Surrogate-model predictions

[ML-r²SCAN+rVV10] YAs7O19 (P-6c2): ΔH_f = -1.50 eV per atom
[ML-r²SCAN with HSE06 band edges] tetragonal CuMg₂InS₄ (#121), Li atom occupying a Mg lattice site, in the growth that favours it most (remark: further charges may be stable): formation energy with the Fermi level at midgap = 0.27 eV